Estimates, from a fitted model

For each compound: ML-estimated static dielectric constant; ML-estimated Young's modulus [GPa]; ML-estimated Debye temperature [K]; ML-estimated compression modulus [GPa]
Sc0.8V0.2N0.81O0.16: 21.2, 298, 675, 190
Na5BO4: 9.0, 63, 452, 53
NiCoSe2O6: 8.8, 103, 392, 80
La10Ta4TiO27: 25.1, 158, 394, 120
Tl3Co2I4Cl3: 10.7, 19.7, 114, 17
Na3Sc2Cr3O9: 13.0, 204, 625, 140
AlSbF8: 4.91, 60, 346, 26
LaYb0.8In0.2O3 (space group Pnma): 25.4, 171, 390, 140
InAsO4: 8.9, 116, 395, 90
TeS2: 16.2, 30.1, 177, 16
TbTiNbS6: 35.2, 78, 309, 65
Na2CaBr2O7 (space group P-1): 6.8, 49.2, 321, 35
YSbO4: 13.3, 176, 469, 160
GdZn0.9Ba0.1PO: 20.2, 129, 348, 100
GdC5Ge4SN2O7: 6.3, 48.9, 301, 37
PbMnO3: 69, 130, 327, 90